Approximate values: calculated results with some random noise added.

Question: For B-vacancy-assisted migration of B-site Be in zinc-blende BN (-4 charge state) (remark: The guest and the vacancy have formal charges of one sign, so they may repel, and be kept together only by the definition), what is the energy barrier for three-dimensional migration in approximate HSE06? Answer: about 3.54 eV.
Evaluating the energy barrier for three-dimensional migration for B migration by the interstitial mechanism in Y2O3 (Ia-3, bixbyite, charge +3) with approximate r2SCAN gives about 2.36 eV.
The table lists the approximate r2SCAN energy barrier for three-dimensional migration for Al-vacancy-assisted migration of Al-site B in AlAs (-3 charge state) (remark: The lowest form's or the saddle's largest moves, in the smaller cell and then in HSE06, add up to over 0.8 Å, so HSE06's value is less sure) as about 2.95 eV.
The approximate HSE06 value of the energy barrier for three-dimensional migration for migration of the Ni interstitial in CdTe (neutral) (remark: The lowest form's or the saddle's largest moves, in the smaller cell and then in HSE06, add up to over 0.8 Å, so HSE06's value is less sure) is about 0.24 eV.
System: Co migration by the interstitial mechanism in GeO2 (P3121, α-quartz, charge +2, unpaired electrons: 3); functional: approximate r2SCAN; migration barrier along [0 0 1]: about 0.17 eV.
Checked the approximate HSE06 energy barrier for three-dimensional migration for Si migration by the interstitial mechanism in CaF2 (Fm-3m, fluorite-type, charge +4) (remark: 8 of the search's elastic bands or relaxations gave no result, which could hide a lower path; r2SCAN's barrier changed by -0.53 eV from the smaller supercell to the larger, so it may not be converged in the cell's size; Not every hop of the path was converged in the final supercell; The lowest form's or the saddle's largest moves, in the smaller cell and then in HSE06, add up to over 0.8 Å, so HSE06's value is less sure) and got 2.40 eV.
Density functional theory with approximate r2SCAN puts the migration barrier along [0 0 1] for migration of the Ni interstitial in zircon-type ZrSiO₄ (neutral) at 0.21 eV.
Estimated migration barrier in the (0 0 1) plane for migration of the As interstitial in bulk 2H-MoS₂ (+1 charge state, unpaired electrons: 2) (remark: r2SCAN's barrier changed by -0.21 eV from the smaller supercell to the larger, so it may not be converged in the cell's size; If the spin changes on the way, to 0 unpaired electrons, the barrier in r2SCAN could be as low as 0.26 eV; If the spin changes on the way, to 0 unpaired electrons, the barrier in HSE06 could be as low as 0.18 eV) (approximate r2SCAN): about 0.57 eV.
Approximate HSE06 predicts the migration barrier along [1 0 0] for migration of the Ga interstitial in ordered ferroelectric Hf₀.₅Zr₀.₅O₂ (+1 charge state) to be about 1.9 eV.
The approximate HSE06 result for the energy barrier for three-dimensional migration of migration of the S interstitial in AlN (neutral) is about 1.29 eV.
